Predictions of a model fitted to DFT for possibly hypothetical materials (not calculations):

Q: What does ML-HSE06 + SOC give for In0.875Ga0.125As/Si0.9375Sn0.0625 on Si(001) (remark: this method failed a lab check)?
A: The barrier height for holes going from In0.875Ga0.125As to Si0.9375Sn0.0625 is 0.51 eV.

Task: estimate the ML-HSE06 + SOC result for the junction between CdSeTe (Te fraction 0.75) and HgCdTe (Hg fraction 0.625) on a (110) CdTe substrate (remark: this method failed a lab check).
Answer: barrier height for holes going from CdSe0.25Te0.75 to Hg0.625Cd0.375Te -0.39 eV

Task: estimate the ML-HSE06 + SOC result for Hg0.0625Cd0.9375S/Cd0.1875Mg0.8125S0.125Se0.875 on InP(110) (remark: this method failed a lab check).
Answer: barrier height for holes going from Hg0.0625Cd0.9375S to Cd0.1875Mg0.8125S0.125Se0.875 0.14 eV

Q: What does ML-HSE06 + SOC give for the junction between InAlN (In fraction 0.125) and InGaN (In fraction 0.1875) on a (0001) ZnO substrate (remark: this method failed a lab check)?
A: The barrier height for holes going from In0.125Al0.875N to In0.1875Ga0.8125N is -0.57 eV.

Task: estimate the ML-HSE06 + SOC result for the junction between MgZnO (Mg fraction 0.25) and In0.25Al0.1875Ga0.5625N on a (0001) GaN substrate (remark: this method failed a lab check).
Answer: barrier height for holes going from Mg0.25Zn0.75O to In0.25Al0.1875Ga0.5625N -0.23 eV

Q: What does ML-HSE06 + SOC give for Al0.9375Ga0.0625As/AlP on Ge(110) (remark: this method failed a lab check)?
A: The barrier height for holes going from Al0.9375Ga0.0625As to AlP is 0.42 eV.

Q: What does ML-HSE06 + SOC give for the junction between InGaAs (In fraction 0.25) and AlGaSb (Al fraction 0.8125) on a (001) In0.375Al0.625As substrate (remark: this method failed a lab check)?
A: The barrier height for holes going from In0.25Ga0.75As to Al0.8125Ga0.1875Sb is -0.55 eV.

Task: estimate the ML-HSE06 + SOC result for the junction between Zn0.6875Cd0.3125S0.3125Se0.6875 and Si0.71875Ge0.25Sn0.03125 on a (001) Si0.25Ge0.75 substrate (remark: this method failed a lab check).
Answer: barrier height for holes going from Zn0.6875Cd0.3125S0.3125Se0.6875 to Si0.71875Ge0.25Sn0.03125 -1.02 eV